Estimated by a model fitted to DFT

1. monoclinic HfO2 (P21/c), Hf_i defect with Nb at a site normally held by Hf as its nearest neighbour: ML-HSE06 binding energy at E_F = mid-gap -0.5 eV